Approximate values from a learned model for known or invented materials (not simulated directly).

ML-HSE06+D3 predicts that trigonal Ge2S3 (P-31m) has a mass density of 3.6 g/cm^3.
ML-r2SCAN meta-GGA gives trigonal Sr9Bi4As2O21 (P3m1) a mass density of 6.1 g/cm^3.
ML-HSE06+D3 predicts that tetragonal CuAg2InSe4 (I-42m) has a mass density of 6.2 g/cm^3.
ML-r2SCAN+rVV10 gives orthorhombic Zn5Ge2As3 (Pnma) a mass density of 5.9 g/cm^3.
ML-r2SCAN meta-GGA gives monoclinic K2MgSnSi4O12 (P2/c) a mass density of 3.4 g/cm^3.
ML-r2SCAN+rVV10 gives monoclinic CuH4C6N10O3F2 (C2/m) a mass density of 2.2 g/cm^3.
ML-HSEsol predicts that LuAg16Ga7In8Se32 (I-4) has a mass density of 5.9 g/cm^3.
ML-r2SCAN+rVV10 gives tetragonal K2GeI2Br2 (I4/mmm) a mass density of 3.7 g/cm^3.
ML-r2SCAN+rVV10 predicts that CH3EuO7S (P43) has a mass density of 3.8 g/cm^3.
ML-r2SCAN meta-GGA predicts that PdZn2 (Imma) has a mass density of 9 g/cm^3.
ML-r2SCAN meta-GGA gives tetragonal Sr2Cu4GaSn3 (P-4m2) a mass density of 6.7 g/cm^3.
ML-r2SCAN meta-GGA gives tetragonal LaCu9Rh2 (I41/amd) a mass density of 9 g/cm^3.